# Learned estimates of DFT results for real and hypothetical materials

We ran ML-r2SCAN+rVV10 on amorphous B62Si38 oxynitride with 39% N (remark: a learned potential made the glass) and found that its density is 2.1 g/cm³. We ran ML-r2SCAN+rVV10 on a-Ge0.06As0.51Te0.43 (remark: a learned potential made the glass) and found that its density is 5.2 g/cm³.